# Output of a DFT surrogate for real and hypothetical materials (not first-principles results)

NaBiSnS₄ (P4/nnc), (110) face
functional: ML-r2SCAN+rVV10
surface energy: 0.3 J/m²

Be₂PdS₆ (P4₂/mnm)
functional: ML-r²SCAN
shear modulus: 42 GPa

La₂HfSe₅ (Pbam), (010) face
functional: ML-r2SCAN+rVV10
ionization potential: 5.6 eV

amorphous Sn95Hf5 oxide
functional: ML-r2SCAN+rVV10
remark: a learned potential made the glass
density: 6.7 g/cm³